Rough figures, taken from calculations and perturbed at random

{"formula": "β-Ga2O3", "case": "nearest-neighbour configuration of the Fe-on-Ga substitution and Zn occupying one Ga site", "xc": "approximate HSE06", "position of the +1/0 level above the VBM [eV]": 0.67}
{"formula": "polar orthorhombic HfO2", "case": "Sc_Hf-Ta_Hf pair", "xc": "approximate HSE06", "remark": "some electrons of Sc_Hf–Ta_Hf(-4) may be the host's own; some electrons of Sc_Hf–Ta_Hf(-5) may be the host's own; Sc_Hf–Ta_Hf(-5) may not be converged", "transition level above valence band (-4/-5) [eV]": 5.95}
{"formula": "HfZrO4", "sg": "Pc", "case": "Si on Hf's site next to Sr on Hf's site, an ordered alloy", "xc": "approximate HSE06", "remark": "the host may rearrange around Si_Hf–Sr_Hf(0)", "thermodynamic 0/-2 level above the valence band [eV]": 1.35}